Calculated results with some random noise added

Within approximate r2SCAN, K migration by the interstitial mechanism in Al2O3 (R-3c) (corundum, charge +1) is found to have a rate-limiting migration barrier (within the (0 0 1) plane) of 2.69 eV.
Within approximate r2SCAN, N on interstitial sites with charge +3 in HfSiO4 (I41/amd) (zircon-type) is found to have a rate-limiting migration barrier (in all three dimensions) of 3.04 eV.
Substitutional Sc on the Cd sublattice diffusing with a Cd vacancy in charge state -1 in zinc-blende CdTe was studied in approximate r2SCAN, where its activation energy for migration (in all three dimensions) equals 1.4 eV.
Interstitial Br in charge state -1 in zircon, ZrSiO4 was studied in approximate HSE06 (remark: In r2SCAN a form with the displaced host atom further from the guest, or the host further rearranged, lies up to 1.1 eV below the lowest compact form), where its energy barrier for diffusion (excluding formation) (along [0 0 1]) equals 0.11 eV.
Within approximate HSE06, the +2 state of interstitial Pd in GeO2 (rutile) is found to have a migration energy (along [0 0 1]) of 0.65 eV.
As_Si + V_Si complex in the 0 charge state in Si (diamond-cubic, unpaired electrons: 1) was studied in approximate HSE06, where its migration energy (in all three dimensions) equals 1.18 eV.
Within approximate DFT (r2SCAN), vanadium interstitial migration in rhombohedral lithium tantalate (2+ charge state, unpaired electrons: 3) is found to have a 3D migration barrier of 2.6 eV.
The +1 state of interstitially diffusing H in SrTiO3 (tetragonal) was studied in approximate r2SCAN, where its activation energy for migration (in all three dimensions) equals 0.45 eV.